Estimates, from a fitted model

Columns: ML-estimated formation enthalpy [eV/atom]; ML-estimated melting point [K]; ML-estimated volume modulus [GPa]
calcium iron chloride CaFe$_2$Cl$_6$ = -1.66 870 23.4
cesium strontium oxide Cs$_2$SrO$_2$ = -1.94 1200 33.6
Na(CuTe)$_2$ = -0.41 990 39.3
titanium nitride Ti$_3$N$_2$ = -1.59 2600 224
copper samarium sulfide CuSmS = -1.38 1600 74
Co3Te4 = -0.19 1100 73
silver metagermanate = -1.01 1000 79
intermetallic Ca$_3$Cd$_2$ = -0.29 930 29.4